Machine-learning estimates for possibly hypothetical materials:

| compound | space group | system | method | remark | result |
|---|---|---|---|---|---|
| a-ZrO2–Nb3Ta interface, with 2 interfacial O atoms per nm² | - | - | ML-r2SCAN meta-GGA | a learned potential made the glass; this method failed a lab check | effective work function 3.87 eV |
| GaGeSbSe | P3m1 | - | ML-r2SCAN+rVV10 | - | mean electron effective mass 0.183 electron masses |
| K2Rb5Mg2In2Br13 | Cmmm | - | ML-r2SCAN+rVV10 | - | mean electron effective mass 0.82 electron masses |
| KN3 (112)/Sb2Se3 (100) interface | - | - | ML-r2SCAN+rVV10 | this method failed a lab check | work of separation 0.22 J/m² |
| PtSn/Si (111) | - | - | ML-r2SCAN with HSE06 band edges | this method failed a lab check | electron barrier 0.72 eV |
| Co2MnSi (110)/HgCdTe2 (001) [zincblende (100)] stack | - | - | ML-r2SCAN+rVV10 with HSE06 band edges | this method failed a lab check | electron barrier -0.29 eV |
| SrCa3C4O12 | P3m1 | (0001) surface | ML-r2SCAN+rVV10 | - | surface energy 0.78 J/m² |
| TiSi2 (010) (Cmcm)/Li3TaO4 (001) interface | - | - | ML-r2SCAN+rVV10 | this method failed a lab check | work of separation 1.51 J/m² |
| a-HfO2–largely disordered ReSi interface | - | - | ML-r2SCAN meta-GGA | a learned potential made the glass | unrelaxed work of separation 2.06 J/m² |
| junction between β-(AlxGa1−x)2O3 (x = 0.125) and β-Ga2O3, (−201) orientation, at the in-plane lattice constant of β-Al0.75In0.5Ga0.75O3 | - | - | an ML model of a dielectric-dependent hybrid + SOC | this method failed a lab check | hole barrier from the first layer into the second 0.00 eV |
| ordered In0.25Ga0.75N | Cm | Si at the Ga position | ML-r2SCAN with HSE06 band edges | further charges may be stable | transition level above valence band (+1/0) 2.14 eV |
| TiSn2O4 | P42/mbc | Al on Ti's site | ML-r2SCAN with HSE06 band edges | further charges may be stable | transition level above valence band (0/-1) 0.23 eV |
| Si3Ge–a-Pr0.6Al0.4O1.5 interface | - | - | ML-r2SCAN with hybrid band edges | a learned potential made the glass; this method failed a lab check; 4f levels left out | electron barrier 2.17 eV |
| face-centered cubic Au | - | dilute limit of Mn doping | ML-r2SCAN meta-GGA | - | heat of solution from its element -0.88 eV |
| Mg2ZnSi2 | P-1 | (010) surface | ML-r2SCAN meta-GGA | - | work function 4.05 eV |
| Ge(IO3)4 | P-1 | - | ML-r2SCAN meta-GGA | - | electronic permittivity 4.16 |
| Bi-doped Mo at 400 K | - | - | ML-r2SCAN meta-GGA | - | free energy of segregation to grain boundaries -1.65 eV |
| ordered Ca3As1.5P0.5 | P2_1/c | - | ML-r2SCAN+rVV10 | - | hole mass 1.78 m_e |
| Ba2LaGeN | P4/mmm | - | ML-r2SCAN meta-GGA | - | formation energy -0.83 eV per atom |
| Cmce KO(010) on F-43m ScNiBi(100) | - | - | ML-r2SCAN+rVV10 with HSE06 band edges | - | valence offset (film less substrate) -2.63 eV |
| Pm3SnN(211) surface | Pm-3m | - | ML-r2SCAN meta-GGA | - | surface energy 1.14 J/m² |
| a-SiO2/a-HfO2 heterostructure with a ternary oxide interlayer of 50 cation% Ra and 50 cation% Y | - | - | ML-r2SCAN meta-GGA | a learned potential made the glass; this method failed a lab check; the HfO2 is largely crystalline | threshold shift -0.802 V |
| LiVO2(SO4) | P4_332 | - | ML-r2SCAN meta-GGA | - | hole mass 10.0 m_e |
| OsSi (110)/AgCuS (110) interface, coincidence cell 2 | - | - | ML-r2SCAN+rVV10 | this method failed a lab check | work of separation 1.98 J/m² |